Estimates from a network trained on simulations (not simulated directly):

compound  space group  method  remark  logarithmic derivative of the magnetic moment with respect to volume
Ca2ScMoO6  P21/c  ML-r2SCAN+U  -  0.35
Y4Co3Cu  Pmm2, No. 25  ML-r²SCAN  -  1.23
Y2VFeO7  Imma  ML-r2SCAN+U  -  0.12
Cr4Si4Ag12MoIr3  F-43m  ML-r²SCAN  -  0.60
MgCrPd6  P4/mmm  ML-r²SCAN  -  0.62
EuRu4Sb12  P-3, No. 147  ML-r²SCAN  -  0.21
YNbVAg  F-43m  ML-r²SCAN  -  1.19
Er3Mg3CoIn2  P-62m, No. 189  ML-r²SCAN  4f moments left out  1.52
Os2Ru9Bi  P4/mmm  ML-r²SCAN  -  5.59
Ni16Ir5Pd3  I4cm, No. 108  ML-r²SCAN  -  1.26
Zn3MnFe8O16  R3m, No. 160  ML-r2SCAN+U  -  0.11
Pt2CuIr  Pmm2, No. 25  ML-r²SCAN  -  6.42
nickel(II) tungstate (NiWO4)  P2_1/c, No. 14  ML-r2SCAN+U  -  0.15
MgVO3  Pnma, No. 62  ML-r2SCAN+U  -  0.60
Hf12Fe2SiAs3  P-6m2, No. 187  ML-r²SCAN  -  4.02
Mn3FeAg4  P4/mmm, No. 123  ML-r²SCAN  -  0.35
DyCr2Si2  I4/mmm, No. 139  ML-r²SCAN  4f moments left out  1.06
Tm2Ru  P6_3/mmc, No. 194  ML-r²SCAN  4f moments left out  3.07
Co6Cu5Ge  Cmmm, No. 65  ML-r²SCAN  -  0.70
antiperovskite Ce3AlC  -  ML-r²SCAN  -  1.63
SrCaV2O8  P-1, No. 2  ML-r2SCAN+U  -  0.12
BeMn4S8  F-43m  ML-r²SCAN  -  0.58
Ga3TaMn4  P4/mmm  ML-r²SCAN  -  1.02
Ba2Fe4Mo3Ru2O20  R3m, No. 160  ML-r2SCAN+U  -  0.16